These calculated values have been blurred a little, so none is exact

formula  space group  system  method  remark  result
α-Al2O3  -  complex of a Si_Al substitution and the O vacancy  approximate HSE06  Si_Al–v_O can rearrange into a lower defect  stabilization energy of the pair in Si_Al(+1) + v_O(+1) → Si_Al–v_O(+2) -0.43 eV
monoclinic HfO2  -  Ca_Hf-Ti_Hf complex  approximate HSE06  the host may rearrange around Ca_Hf–Ti_Hf(+1); the host may rearrange around Ca_Hf–Ti_Hf(0)  +1/0 charge-state transition energy above the VBM 0.49 eV
ZnS  -  diffusing Ga interstitials, q = +1, zinc-blende  approximate HSE06  -  hopping barrier for long-range diffusion (in all three dimensions) 0.66 eV
monoclinic Ga2O3  -  In in place of one Ga atom next to a Mg_Ga substitution  approximate HSE06  -  charge-neutral pair binding energy -0.28 eV
Hf0.5Zr0.5O2 in hafnia's polar orthorhombic form, with Hf and Zr in alternate (001) planes  -  interstitial Ta atom, q = +5  approximate HSE06  The r2SCAN search in the smaller supercell gave a path whose top lies 0.3 eV above this path's highest saddle in that same cell; r2SCAN's barrier changed by -0.65 eV from the smaller supercell to the larger, so it may not be converged in the cell's size  migration barrier (along [1 0 -1]) 2.37 eV
hexagonal La2O3  -  single N atom replacing O adjacent to Ge occupying one La site  approximate HSE06  Ge_La–N_O(+6) may not be converged; the host may rearrange around N_O(+5); N_O(+5) may not be converged  binding energy associated with Ge_La(+1) + N_O(+5) → Ge_La–N_O(+6) 0.85 eV
fluorite CaF2  -  complex of a vacant Ca site and a vacancy left by a missing F atom at nearest-neighbour separation  approximate HSE06  the host may rearrange around v_Ca–v_F(+1)  +1/0 thermodynamic level (from VBM) 1.54 eV
zinc-blende InP  -  Cd atom occupying an In site next to Se substituting for P  approximate HSE06  -  binding energy (positive if they attract) (between neutral defects) 1.8 eV
rock-salt MgO  -  nearest-neighbor pair of scandium at a magnesium site and fluorine on the oxygen site  approximate HSE06  -  neutral binding energy 0.22 eV
diamond cubic Si  -  complex of Se in place of one Si atom and a Se atom occupying a Si site  approximate HSE06  -  binding energy (positive if they attract) (Se_Si(+1) + Se_Si(+1) → Se_Si–Se_Si(+2)) 1.65 eV
BN  F-43m  Si on interstitial sites with charge 0, zinc-blende  approximate r2SCAN  At the highest saddle the closed shell isn't the lowest electronic state  long-range migration barrier (in all three dimensions) 5.54 eV
argutite (GeO2)  -  As at a site normally held by Ge next to N occupying one O site  approximate HSE06  As_Ge–N_O(+6) may not be converged; As_Ge–N_O(+4) has rearranged away from the named sites; As_Ge–N_O(+4) may not be converged; the host may rearrange around As_Ge–N_O(+6)  +6/+4 transition level relative to the CBM (downward) 3.83 eV